Machine-learning estimates, not calculations

crystal	functional	ideal work of separation (W$_{sep}$) [J m⁻²]
P6$_{3}$/mmc Ti$_{2}$AlC(0001)/P6$_{3}$/mmc NiSb(0001) interface	ML-estimated r2SCAN+rVV10	4.15
Fd$\bar{3}$m Pd$_{13}$Te$_{3}$(111)/Cmce Ga(100) interface	ML-estimated r2SCAN+rVV10	3.17